CuZn (110)/graphite-structured C (0001) by ML-r2SCAN+rVV10 (remark: this method failed a lab check) -> ideal work of separation 0.38 J/m²
barium aluminum molybdenum oxide Ba2AlMoO6 in C2/m by ML-r2SCAN+U and HSE06 -> electronic part of the relative permittivity (εel) 4.71
Hg2GeF8 in C2/m by ML-r2SCAN meta-GGA -> electron band mass 0.45 m₀
bilayer LuSbSe3 by ML-r2SCAN+rVV10 (remark: this method failed a lab check) -> W_sep 0.286 J/m²
Mg2Er/ZnO (0001) contact by ML-r2SCAN with HSE06 band edges (remark: this method failed a lab check; 4f levels left out) -> n-type Schottky barrier -0.13 eV
BaMn2Al9 in P6/mmm, (30-31) surface by ML-r2SCAN meta-GGA -> WF 3.82 eV
1L-PbI2 contacted by Au (111) by ML-r2SCAN+rVV10 -> energy per unit area to separate the interface into unrelaxed slabs 0.40 J/m²
Pnma SrIn2O4(001) on Pnma CaTiO3(010) by ML-r2SCAN+rVV10 with HSE06 band edges -> VBM of SrIn2O4 relative to CaTiO3 -0.04 eV
In–Ge–Se–S glass (13 at.% In, 44 at.% Ge, 20 at.% Se and 23 at.% S) by ML-r2SCAN+rVV10 (remark: a learned potential made the glass) -> material density 4.70 g/cm^3
SiB2O5 in Pbam, Va_O center by ML-HSE06 hybrid DFT (remark: further charges may be stable) -> donor level (+/0) above Ev 3.60 eV
In0.5Al0.1875Ga0.3125As/In0.875Ga0.125As0.5P0.5 interface, strained to InP (001) by ML-HSE06 with spin–orbit coupling (remark: this method failed a lab check) -> CBM of In0.875Ga0.125As0.5P0.5 relative to In0.5Al0.1875Ga0.3125As -0.10 eV
amorphous La44Hf29Ni27 oxide by ML-r2SCAN+rVV10 (remark: a learned potential made the glass) -> formation energy -3.35 eV atom⁻¹